Estimates for ideal, clean interfaces

Crystal & Method & Remark & W$_{sep}$ [J/m2] \\
\hline
rhombohedral Ti$_8$C$_5$(0001) on top of hexagonal ZrB$_2$(0001) & estimated r²SCAN+rVV10 & - & 8.13 \\
P-421c Pd4Se(110) on R-3m Bi2Te2S(0001) & estimated r²SCAN+rVV10 & this method failed a lab check: work of separation & 1.55 \\
AlB2-type YbSi$_2$(10$\bar{1}$1) on top of tetragonal BaTiO$_3$(110) & estimated r²SCAN+rVV10 & this method failed a lab check: work of separation & 1.51 \\
orthorhombic NiGe(001) on top of L12 ScRh$_3$(110) & estimated r²SCAN+rVV10 & - & 4.06 \\